Rough figures, taken from calculations and perturbed at random.

We report the approximate r2SCAN (VASP, relaxed) change in electron Schottky barrier height for S for Ge in plane 2 (site 5, with 4 Si as neighbours) at a contact of amorphous Ti0.50(Si,Ge)0.50 on Si0.5Ge0.5, wide sample 1 as -0.26 eV.
The predicted change in electron Schottky barrier height for As for Si in plane 3 (site 4, with 4 Si as neighbours) at a contact of amorphous Ti0.50Si0.50 on Si, sample 26, using approximate HSE06 (VASP, unrelaxed, k points: 2), is about -0.4 eV.
For S substituting for Ge in atomic layer 1 (site 7, coordinated by 3 Ti, 1 Ge and 2 Si) in wide sample 2 of the interface between Si0.5Ge0.5 and amorphous Ti0.50(Si,Ge)0.50, the change in electron Schottky barrier height at the approximate r2SCAN (VASP, relaxed) level of theory is -0.1 eV.
Property: change in electron Schottky barrier height; system: the B-doped a-Ti0.50(Si,Ge)0.50/Si0.5Ge0.5 interface (sample 4, dopant on Si site 2 in layer 2, coordination 1 Ti + 1 Ge + 3 Si); approximate HSE06 + spin-orbit coupling value: 0.19 eV.
Entry for Si-site Ga at the junction of amorphous Ti0.62(Si,Ge)0.38 with Si0.5Ge0.5 (sample no. 3, layer 2, site no. 1, local environment: 1 Ge, 3 Si): approximate r2SCAN (VASP, relaxed, force limit: 0.01) change in electron Schottky barrier height = 0.1 eV.
Checked the approximate r2SCAN (VASP, relaxed) change in electron Schottky barrier height for substitutional In on Si site 3 (4 Ti and 2 Si neighbors) in layer 1 of the a-Ti0.50Si0.50/Si interface (sample 7) and got 0.1 eV.
